Compound	Space group	Case	Theory	Remark	Defect formation energy E^f for a mid-gap Fermi level [eV]
Cu2CdSnSe3S	Cm	P on S's site, in the growth that favours it most	ML-r2SCAN with HSE06 band edges	further charges may be stable	1.2